Learned estimates of DFT results for real and hypothetical materials (not calculations):

When Cs₂Rb₂Mn₃F₁₀ in Cc, No. 9 is calculated with ML-r2SCAN+U+rVV10, the hole effective mass mp* is 31.7 m0.

We ran ML-r2SCAN, averaged at 300 K, over all directions on Zn₂AlAsSe₂ in C222, No. 21 and found that its average hole effective mass is 0.61 m0.

We ran ML-r2SCAN+rVV10 on Na₇TlIn₃Ga₆Br₂₉ in Cc, No. 9 and found that its hole effective mass mp* is 9.1 m0.

When Ag₂Co₂GeO₆ in C2/m, No. 12 is calculated with ML-r2SCAN+U, the hole effective mass mp* is 2.60 m0.

We ran ML-DFT (r2SCAN) on RbTl(SeO₄)₂ in R32, No. 155 and found that its hole effective mass mp* is 5.2 m0.

When Cs₅Li₅Sn₃Ge₂As₁₀ in C2/m, No. 12 is calculated with ML-r2SCAN+rVV10, the hole effective mass mp* is 1.08 m0.

We ran ML-r2SCAN+U on Cs₂SiCl₅·4H₂O in C2/c, No. 15 and found that its hole effective mass mp* is 11.8 m0.

We ran ML-DFT (r2SCAN) on Na₂AlO(BO₃) in P2₁/c, No. 14 and found that its hole effective mass mp* is 13.2 m0.

We ran ML-r2SCAN+rVV10 on KFH·H2F in Pbca and found that its hole effective mass mp* is 9.3 m0.

When CrS₂IO₈ in C2/m, No. 12 is calculated with ML-r2SCAN+U, the hole effective mass mp* is 5.5 m0.

When RbCd₂Cl₅ in Cmcm, No. 63 is calculated with ML-r2SCAN+rVV10, the hole effective mass mp* is 2.13 m0.

When Cs₄HfCdPb₂ in C2/m, No. 12 is calculated with ML-DFT (r2SCAN), the hole effective mass mp* is 1.60 m0.

When CsMg₄AsP₂ in P4/mmm, No. 123 is calculated with ML-r2SCAN+rVV10, the hole effective mass mp* is 1.08 m0.

We ran ML-r2SCAN+rVV10 on C₄H₁₄Cu₂O₆S₂Zn in C2/c, No. 15 and found that its hole effective mass mp* is 11.1 m0.

We ran ML-r2SCAN+rVV10 on K₃PoF in Pm-3m, No. 221 and found that its hole effective mass mp* is 0.98 m0.

When CsRbSiOTeS in C2/m, No. 12 is calculated with ML-r2SCAN+rVV10, the hole effective mass mp* is 2.15 m0.

When CaLaNpO₆ in P-31c, No. 163 is calculated with ML-DFT (r2SCAN), the hole effective mass mp* is 3.13 m0.

We ran ML-r2SCAN+rVV10 on Mg3Ag2Te4S in Pbca and found that its hole effective mass mp* is 0.90 m0.

When Lu₂AgGaS₅ in Cmc2₁, No. 36 is calculated with ML-DFT (r2SCAN), the hole effective mass mp* is 1.11 m0.

When YCaGaS₄ in I4/mmm, No. 139 is calculated with ML-DFT (r2SCAN), the hole effective mass mp* is 0.94 m0.

We ran ML-DFT (r2SCAN) on Ba3Cd2O6(OH)2·2H2O in Cc and found that its hole effective mass mp* is 11.0 m0.

We ran ML-DFT (r2SCAN) on LaAcTa₂O₈ in I-4, No. 82 and found that its hole effective mass mp* is 3.4 m0.

We ran ML-DFT (r2SCAN) on RbBeZn3As2P in Pmm2 and found that its hole effective mass mp* is 0.48 m0.

When ThSnS2O9 in P-31m is calculated with ML-r2SCAN+rVV10, the hole effective mass mp* is 3.03 m0.